Learned estimates of DFT results for real and hypothetical materials (not calculations):

ML-r2SCAN run on tetragonal NbV4Ru5 (P4/mmm) finished: shear modulus G = 95 GPa
ML-r2SCAN run on TmZr10Mn16 (P2/m) finished: shear modulus G = 62 GPa
ML-r2SCAN+rVV10 run on KRb2W9S9 (Pmm2) finished: shear modulus G = 23.2 GPa
ML-r2SCAN+rVV10 run on orthorhombic LaInMnBi (Pmmm) finished: shear modulus G = 31.4 GPa
ML-r2SCAN run on orthorhombic Sr2Cu3P4 (Ibam) finished: shear modulus G = 49 GPa
ML-r2SCAN+rVV10 run on monoclinic C4H8ClAgOTe (P2_1/c) finished: shear modulus G = 6.2 GPa
ML-r2SCAN+rVV10 run on Ho2TeSe2 (Fddd) finished: shear modulus G = 28.0 GPa
ML-r2SCAN run on Ca13Ir2 (P-1) finished: shear modulus G = 10.9 GPa
ML-r2SCAN run on orthorhombic MgIn2GeP4 (Pmn2_1) finished: shear modulus G = 34.1 GPa
ML-r2SCAN run on tetragonal Ni6Mo3WN8 (I4/mmm) finished: shear modulus G = 133 GPa
ML-r2SCAN run on tetragonal Sr2AuSn (P4/mmm) finished: shear modulus G = 21.4 GPa
ML-r2SCAN run on La8Hf2Cu10Pd5 (P21/c) finished: shear modulus G = 20.5 GPa